Note: every value here is a machine-learned estimate of the named method's result; none was calculated or measured. Some random noise has been added.

The value we adopt for the ML-predicted HSE06 complex binding energy (sum of the two neutral formation energies minus that of the neutral pair) of Ni occupying one Si site adjacent to the Ge_Si substitutional defect in silicon is 0.1 eV.
For SiGe containing one Mn atom in an interstitial position and substitutional Sb on the Si site as nearest neighbours, the neutral-state binding energy at the ML-predicted HSE06 level of theory is -0.32 eV.
The ML-predicted HSE06 prediction for the trap binding energy (last interstitial only, all species neutral, positive if trapped) of a vacancy whose nearest neighbours include one Sn in germanium with an extra F atom between lattice sites attached is 1.5 eV.
ML-predicted HSE06 puts the total binding energy (energy released on assembling the neutral cluster from isolated neutral defects) for a vacant site bordered by three Se and one Bi in substitutional positions in Si at 9.5 eV.
The neutral-pair binding energy (positive when the pair is more stable than its separate neutral parts) for Pd on the Ge sublattice and a single Pd atom replacing Ge in adjacent positions in the Ge (Fd-3m) lattice, according to ML-predicted HSE06, is 0.57 eV.
ML-predicted HSE06 pair binding energy (energy of the isolated neutral defects minus that of the neutral pair) for the first-neighbour pair formed by an empty Si lattice site and the Y_Ge substitutional defect in SiGe, ordered as zinc blende (the real alloy is random): 3.1 eV.
Method: ML-predicted HSE06; property: binding energy (neutral pair relative to its separate neutral parts, positive if bound); structure: one Cu atom in an interstitial position immediately neighbouring Zr occupying one Ge site in germanium; value: 2.3 eV.
For reference, the ML-predicted HSE06 binding energy for Co at an interstitial site with a single Na interstitial as its nearest neighbour in Si (Fd-3m) (remark: all defects neutral) is 1.54 eV.
The short answer is that the ML-predicted HSE06 total binding energy (fully separated minus clustered, neutral charge states throughout) for a cluster of one S and two B substituted next to a vacancy in Ge (Fd-3m) is about 2.3 eV.
With the ML-predicted HSE06 functional, the pair binding energy for a single Fe interstitial and N occupying one Ge site side by side in SiGe (F-43m) (remark: all defects neutral) works out to 1.5 eV.
